{"formula": "SrAl2Sn2", "sg": "No. 164", "case": "Al vacancy hopping, path: the easiest", "xc": "ML-r2SCAN on a learned potential's paths", "E_m [eV]": 0.9}